Machine-learning estimates, not calculations

Within ML-estimated r²SCAN+rVV10, trigonal ZrTe$_{2}$(0001) with a hexagonal YSi$_{2}$(10$\bar{1}$0) overlayer is found to have an interface separation energy of 0.4 J/m2.

Mg(0001) on anti-CdI2-structured Nb$_{2}$C(01$\bar{1}$1) was studied in ML-estimated r²SCAN+rVV10 (remark: this method has passed no lab check, and failed one on pairs that react), where its work of interfacial separation per unit area equals 2.5 J/m2.

hexagonal ScTe(10$\bar{1}$0) with a hexagonal Mg(10$\bar{1}$0) overlayer was studied in ML-estimated r²SCAN+rVV10, where its interface separation energy equals 0.5 J/m2.

CuAu(101) on Sr-terminated cubic perovskite-structured SrVO$_{3}$(001) was studied in ML-estimated r²SCAN+rVV10 (remark: this method has passed no lab check, and failed one on pairs that react), where its work of interfacial separation per unit area equals 1.2 J/m2.